Formula	Symmetry	Functional	θ_Debye [K]
BaCu2As4	Fddd	ML-r2SCAN	251
TmIn2BiPt3	I-4m2	ML-r2SCAN	209
BaIF	P4/nmm, #129	ML-r2SCAN+rVV10	193
La2YTaO7	Pm, #6	ML-r2SCAN	444
Pr2NSn2	P4/mbm	ML-r2SCAN	250
Tm2Mn2Co3C4	Fmmm, #69	ML-r2SCAN	485
NiGaSe4	C2/m, #12	ML-r2SCAN+rVV10	228
C4H16B2N2	P-1, #2	ML-r2SCAN+rVV10	410
Pb3BiAuS5	R3m, #160	ML-r2SCAN	166
Co2GeO5	Pnnm	ML-r2SCAN	613
Zr3Mg3IrCu2	P-62m, #189	ML-r2SCAN	301
Ca3IrSn3	C2/m, #12	ML-r2SCAN	243
LaY3Be3Ni4Sn4C6	P3, #143	ML-r2SCAN	409
LaGdO3	Pnma	ML-r2SCAN+U	383
Co2Ni3P3	I-4m2	ML-r2SCAN	497
AgZnFeSe3	Cm, #8	ML-r2SCAN+rVV10	201
Dy8PtGa3	P63mc	ML-r2SCAN	197
In3AsTe2S	Pmn21, #31	ML-r2SCAN+rVV10	183
Sc4Co2AlSi	P-6m2, #187	ML-r2SCAN	414
Ti2Ge3Si	Pmma	ML-r2SCAN	505
OsSiGe	P63/mmc, #194	ML-r2SCAN	395
BaSr2In9	R-3m, #166	ML-r2SCAN	135
PdSr12Au6	Im-3, #204	ML-r2SCAN	133
SrMnZn2	P4/mmm, #123	ML-r2SCAN	269
CoNaH4	Pc	ML-r2SCAN	543
Ni4FeSb5	P4/mmm, #123	ML-r2SCAN	291
Sb3CdSc3S8	R-3m, #166	ML-r2SCAN	290
CuMn2PbSe4	I-42m, #121	ML-r2SCAN+rVV10	128
LaZnAu	P-62m	ML-r2SCAN	174
Y4AgSc3	P4/mmm, #123	ML-r2SCAN	276
Ca2Pt7Al12	P-6, #174	ML-r2SCAN	294
LaPdPt3	P2	ML-r2SCAN	244